Compound	Symmetry	Functional	Isochoric specific heat at 298 K [J/(g K)]
ZrRu3C	Pm-3m	ML-r²SCAN	0.263
orthorhombic K2TlMnCl8	Pmn21	ML-r2SCAN+U	0.455